Machine-learning estimates (not simulated directly)

Compound	Space group	Method	Result
Sr₅RhAg	P2₁/m	ML-r²SCAN	plasma frequency 1.92 eV
ZnBaIn4	Cmcm	ML-r²SCAN	plasma frequency 4.52 eV
InSi₁₈As₆	P-31m	ML-r²SCAN	plasma frequency 1.88 eV
Sc₂CuAl₃	P6₃/mmc	ML-r²SCAN	plasma frequency 3.74 eV
Ta₆TiNbC₈	P2/c	an ML model of the bands' velocities (r²SCAN, with PBEsol's spin-orbit correction)	plasma energy in r2SCAN 6.32 eV
Y₃Ir₃Al₂Sn	Amm2	ML-r²SCAN	plasma frequency 3.45 eV
Sr₂Ca₄Mg₃Zn₃	P6₃/mmc	ML-r²SCAN	plasma frequency 2.78 eV
NbRu₃P₂	Pmc2₁	ML-r²SCAN	plasma frequency 1.86 eV
YRuRhB2	I-4m2	ML-r²SCAN	plasma frequency 2.91 eV
rock-salt AmAs	-	ML-r²SCAN	plasma frequency 3.05 eV
Sr3In5Cu7Pt	Immm	ML-r²SCAN	plasma frequency 4.29 eV
PdAu₃Se₆	I4mm	ML-r²SCAN+rVV10	plasma frequency 2.78 eV